* C64H21Ta15 glass (1.626 g/cm3): ML-r2SCAN+rVV10 (remark: a learned potential made the glass) modulus of elasticity in tension 102 GPa
* Hf0.9Mg0.1O1.22N0.45 glass: ML-r2SCAN+rVV10 (remark: a learned potential made the glass) modulus of elasticity in tension 159 GPa
* Al0.7Zr0.24Si0.06O1.1N0.37 glass: ML-r2SCAN+rVV10 (remark: a learned potential made the glass) modulus of elasticity in tension 160 GPa
* Sb31Se28As25Sn16 glass: ML-r2SCAN+rVV10 (remark: a learned potential made the glass) modulus of elasticity in tension 30.2 GPa
* Ta2O5-ZrO2-TiO2-Nb2O5 glass (molar ratio 24.2:45.8:23.5:6.5): ML-r2SCAN+rVV10 (remark: a learned potential made the glass) modulus of elasticity in tension 108 GPa
* glassy Co33Fe33Nb18Hf16: ML-DFT-r2SCAN (remark: a learned potential made the glass; the modulus is about 15% above a fully relaxed glass's) modulus of elasticity in tension 132 GPa
* Se33Ge27As25W15 glass: ML-r2SCAN+rVV10 (remark: a learned potential made the glass) modulus of elasticity in tension 40.2 GPa
* Te35Si32Ge17Sb16 glass: ML-r2SCAN+rVV10 (remark: a learned potential made the glass) modulus of elasticity in tension 36.6 GPa
* W57Si43 glass: ML-DFT-r2SCAN (remark: a learned potential made the glass; the modulus is about 15% above a fully relaxed glass's) modulus of elasticity in tension 223 GPa
* glassy Mo39W26B23Si12: ML-DFT-r2SCAN (remark: a learned potential made the glass; the modulus is about 15% above a fully relaxed glass's) modulus of elasticity in tension 238 GPa
* amorphous Sn55Ir45 oxynitride with 64% N: ML-r2SCAN+rVV10 (remark: a learned potential made the glass) modulus of elasticity in tension 111 GPa
* amorphous Sr70Ge14Sn10In6 oxide: ML-r2SCAN+rVV10 (remark: a learned potential made the glass) modulus of elasticity in tension 62 GPa